Surrogate-model predictions

We ran surrogate HSE06 on N on O's site next to N on O's site in ferroelectric orthorhombic HfO2 (remark: shallow levels aren't counted) and found that its position of the +2/+1 level above the VBM is 2.49 eV.